Estimates, from a fitted model

Each compound, then its ML-estimated a-axis length [Å]
I4/mmm SrCr₂Sb₂ is 4.27
Fm-3m (NH4)2PtBr6 is 9.2
P4/nmm CeClN is 4.67
P-3m1 Ta0.36Zr1.64C0.963 is 3.93
P3121 CoF7MnNa2 is 7.5
I4/mmm La₂Cu₂CoTe₂O₂ is 4.19
I4/mmm TbP₂Os₂ is 3.90
P4/nmm MoGeBr is 4.80
P4/mmm YbCr₀.₁₅Bi₁.₈₅IO₄ is 4.02
Fm-3m KSrN is 5.74
P4/nmm FeSe0.8O0.2 is 3.75
R-3m PtNiO₂ is 2.85
P-3m1 Ba₀.₅₅Ca₀.₄₅Ga₂Ge₂ is 4.35
P4/mbm Cs₃MnI₇ is 11.1
P-42₁m Eu₂MnGe₂O₇ is 8.4
P4mm BaNdFeCuSe₅ is 7.0